# Estimates from a network trained on simulations

ML-r²SCAN gives NbFeGeAs [P6_3/mmc] a Young's modulus of 197 GPa.
ML-r²SCAN gives LiY3O3N [Pm-3m] a Young's modulus of 272 GPa.
ML-r²SCAN gives BaNi9Sn6Pt2C [I4/mmm] a Young's modulus of 109 GPa.
ML-r²SCAN predicts that Pr2CrSe5 [Pnma] has a Young's modulus of 84 GPa.
ML-r²SCAN gives FeSiAsTe [P1] a Young's modulus of 100 GPa.
ML-r²SCAN gives Ba4Hf [I4/m] a Young's modulus of 17.6 GPa.
ML-r²SCAN predicts that RhGaO(NiO3) [Pnma] has a Young's modulus of 215 GPa.
ML-r²SCAN gives MoFe3B4 [Pmmn] a Young's modulus of 419 GPa.
ML-r²SCAN predicts that HfNb2Cr3Ni18 [Pmm2] has a Young's modulus of 245 GPa.
ML-r²SCAN gives Sr2LaAu6 [P6/mmm] a Young's modulus of 44.0 GPa.
ML-r²SCAN predicts that Cu2In2Al [P-3m1] has a Young's modulus of 109 GPa.
ML-r²SCAN gives HgZnSi2As4 [P2_1] a Young's modulus of 104 GPa.
ML-r2SCAN+D4 gives Mn5Se8 [Cm] a Young's modulus of 55 GPa.
ML-r²SCAN gives LaSc6TiBPb [P-3m1] a Young's modulus of 91 GPa.
ML-r²SCAN predicts that ScHf4TiSi4 [P4/mnc] has a Young's modulus of 236 GPa.
ML-r²SCAN predicts that LaB2C16 [Cmmm] has a Young's modulus of 236 GPa.
ML-r²SCAN gives CaY3Si4B12Mo12 [I4mm] a Young's modulus of 298 GPa.
ML-r²SCAN gives TlBiSnO6 [P312] a Young's modulus of 132 GPa.
ML-GGA-PBEsol gives Sr7Cu16AlO16 [I-42m] a Young's modulus of 80 GPa.
ML-r²SCAN gives La3Y2Al3O12 [Ia-3d] a Young's modulus of 181 GPa.
ML-r²SCAN predicts that PdPtSe2 [P-4m2] has a Young's modulus of 55 GPa.
ML-GGA-PBEsol predicts that Y2W2O7 [Fd-3m] has a Young's modulus of 238 GPa.
ML-r²SCAN predicts that Zn15BeO16 [Cm] has a Young's modulus of 125 GPa.
ML-r2SCAN+rVV10 predicts that Rb3GaO3 [P2_1/c] has a Young's modulus of 39.6 GPa.